Q: What does ML-r2SCAN+rVV10 give for cubic BP(110) grown on orthorhombic BeSiN₂(010)?
A: The shortest distance across is 1.54 Å.

Q: What does ML-r2SCAN+rVV10 give for F-43m InP(110) on P-6m2 WN(10-10)?
A: The shortest distance across is 2.29 Å.

Q: What does ML-r2SCAN+rVV10 give for cubic BaTe(100) grown on trigonal Ta₂C(0001)?
A: The shortest distance across is 2.89 Å.

Q: What does ML-r2SCAN+rVV10 give for hexagonal Ta₂GaC(0001) grown on 6H SiC(0001)B?
A: The shortest distance across is 2.28 Å.

Q: What does ML-r2SCAN+rVV10 give for face-centered cubic Pd(100) grown on calcium ferrite-type SrIn₂O₄(001)?
A: The shortest distance across is 2.06 Å.

Task: estimate the ML-r2SCAN+rVV10 result for NaCl-type LiH(100) grown on orthorhombic RuSb₂(110).
Answer: shortest distance across 2.11 Å

Task: estimate the ML-r2SCAN+rVV10 result for tetragonal CuAl₂(110) grown on orthorhombic SrSi₆N₈(110).
Answer: shortest distance across 1.88 Å

Q: What does ML-r2SCAN+rVV10 give for cubic SrF₂(110) grown on hexagonal TaSi₂(101̄0)?
A: The shortest distance across is 1.99 Å.

Q: What does ML-r2SCAN+rVV10 give for orthorhombic YGe(001) grown on SiO₂(100) [P4₁2₁2]?
A: The shortest distance across is 2.12 Å.

Q: What does ML-r2SCAN+rVV10 give for rhombohedral AgScO₂(011̄2) grown on tetragonal BaHfN₂(001)?
A: The shortest distance across is 2.30 Å.

Q: What does ML-r2SCAN+rVV10 give for body-centered cubic Na(110) grown on orthorhombic SrSi₆N₈(010)?
A: The shortest distance across is 2.31 Å.

Q: What does ML-r2SCAN+rVV10 give for P4/mbm RbAlF4(100) on Fm-3m NbN(100)?
A: The shortest distance across is 2.25 Å.

Q: What does ML-r2SCAN+rVV10 give for tetragonal Ta₃B₂(100) grown on B3 BeTe(110)?
A: The shortest distance across is 1.88 Å.

Q: What does ML-r2SCAN+rVV10 give for hexagonal AuSn(0001) grown on tetragonal CdZnTe₂(100) [zincblende (110)]?
A: The shortest distance across is 2.63 Å.

Task: estimate the ML-r2SCAN+rVV10 result for Pa-3 MgSe2(100) on P-6m2 TaN(10-10).
Answer: shortest distance across 2.29 Å

Q: What does ML-r2SCAN+rVV10 give for α-Al(110) grown on sulvanite-type Cu₃TaTe₄(110)?
A: The shortest distance across is 2.47 Å.

Task: estimate the ML-r2SCAN+rVV10 result for SiC(100) [F4̄3m] grown on monoclinic Y₂SiO₅(201̄).
Answer: shortest distance across 1.60 Å

Q: What does ML-r2SCAN+rVV10 give for hexagonal close-packed Os(0001) grown on hexagonal Nd₂O₃(0001)?
A: The shortest distance across is 2.11 Å.

Q: What does ML-r2SCAN+rVV10 give for TiO₂(110) [P4₂/mnm] grown on hexagonal WS₂(0001)?
A: The shortest distance across is 2.94 Å.

Task: estimate the ML-r2SCAN+rVV10 result for rhombohedral AgScO₂(011̄2) grown on trigonal PtSe₂(0001).
Answer: shortest distance across 2.83 Å

Task: estimate the ML-r2SCAN+rVV10 result for cubic HfRu(110) grown on fcc Cu(100), fit 4.
Answer: shortest distance across 2.52 Å

Q: What does ML-r2SCAN+rVV10 give for hexagonal NbSe₂(0001) grown on cubic BaSnO₃(110), fit 2?
A: The shortest distance across is 2.73 Å.

Task: estimate the ML-r2SCAN+rVV10 result for H-phase Ti₂AlN(0001) grown on tetragonal ZnGeP₂(100).
Answer: shortest distance across 2.36 Å

Q: What does ML-r2SCAN+rVV10 give for Fm-3m YH2(111) on Fd-3m Si(111)?
A: The shortest distance across is 2.25 Å.